Machine-learning estimates, not calculations

Q: What does surrogate r2SCAN+rVV10 give for Fm-3m ScN(100) on Pna21 ZnSiN2(010)?
A: The work of separation is 1.37 J/m².

Task: estimate the surrogate r2SCAN+rVV10 result for D03 LaMg3(100) covered by tetragonal Nb5Te4(110).
Answer: work of separation 1.3 J/m²

Q: What does surrogate r2SCAN+rVV10 give for TiSi2(001) (Cmcm) covered by Pu2C3-type Y2C3(110)?
A: The work of separation is 2.22 J/m².

Task: estimate the surrogate r2SCAN+rVV10 result for a Na(110)/LaB6(111) (calcium hexaboride type) stack (remark: this method has passed no lab check, and failed one on pairs that react).
Answer: work of separation 0.91 J/m²

Q: What does surrogate r2SCAN+rVV10 give for Pm-3m TaIr3(100) on Pm-3m CoGa(110)?
A: The work of separation is 4.65 J/m².

Q: What does surrogate r2SCAN+rVV10 give for Fm-3m NbN(100) on F-43m GaAs(110) (remark: this method failed a lab check: work of separation)?
A: The work of separation is 1.06 J/m².

Q: What does surrogate r2SCAN+rVV10 give for P63/mmc Ti2GaN(0001) on P6/mmm LaZn5(0001)?
A: The work of separation is 3.87 J/m².

Task: estimate the surrogate r2SCAN+rVV10 result for cubic Nb3Sn(110) covered by γ-Ni(110).
Answer: work of separation 4.76 J/m²